Estimates, from a fitted model

For each compound: ML-estimated static relative permittivity; ML-estimated volume modulus [GPa]
AlHMgO5Si: 7.2, 132
MnNa2O3: 10.2, 88
cesium orthovanadate: 8.4, 30.7
BaO6PbTi2: 327, 101
Li0.92Na0.08F: 8.7, 64
DyH2O2F: 11.3, 87
Ca0.86Sr0.14MnO3: 37.9, 180
K3O4Sb: 7.6, 42.3
P4/mmm LuY2O4Br: 12.6, 85
Fe2Nd4O18Pb5: 22.3, 151
Cm B3ErMg4O10: 9.1, 138
Ca2Ga2GeH2O8: 9.6, 79
Gd2MnO6Zn: 20.5, 177
O8SnTi3: 47.2, 206
CCdS3: 11.7, 34.4
CaGaNdO4: 17.0, 133
GdZnAs0.06P0.94O: 19.2, 104
Ba4ErLa3S10: 18.2, 54
BaCuLa2O5: 23.3, 110
DyNbO6Ti: 27.0, 155
SrHf0.34Ge0.66O3: 16.1, 135
HoO6PTi: 15.1, 135
Cr2O9Pb2Si2: 16.9, 94
I41/amd Bi0.9Nd0.1VO4: 34.3, 87
BeAlGeS4(SH): 7.4, 37.5
F5K3S2Yb2: 9.2, 50
Li0.05Ti0.02Cu0.2325Ni0.6975O: 12.4, 171
Er2Na2P4S15Sr: 10.2, 33.4
Ba0.6Sr0.4S: 10.9, 48.4
I3NdO9: 11.7, 47.4
I41/a BiKO8SW: 21.8, 57
CuF6Hf: 6.1, 18.5